ML estimates (not simulated directly)

Compound & Symmetry & Theory & Reflectivity (450 nm) [%] \\
\hline
yttrium palladium oxide YPd$_{5}$O & P4/mmm, tetragonal & ML-r²SCAN & 47.7 \\